{"compound": "InP/GaP₀.₁₂₅As₀.₈₇₅ interface on a (001) GaAs substrate", "method": "ML-HSE06 + spin-orbit coupling", "remark": "this method failed a lab check", "CBO (GaAs₀.₈₇₅P₀.₁₂₅ − InP) [eV]": 0.21}
{"compound": "CdCuAgSiTe₄", "space_group": "I-4", "system": "Pt dopant on a Si site (PtSi)", "method": "ML-r²SCAN+rVV10 with HSE06 band edges", "remark": "further charges may be stable", "trap level E_t − E_v (0/-) [eV]": 0.65}